Machine-learning estimates, not calculations

4H-SiC, complex formed by carbon-site chlorine and carbon-site rhenium / ML-predicted HSE06 (remark: shallow levels aren't counted) / (+1/+2) defect level above the top of the valence band: 2.12 eV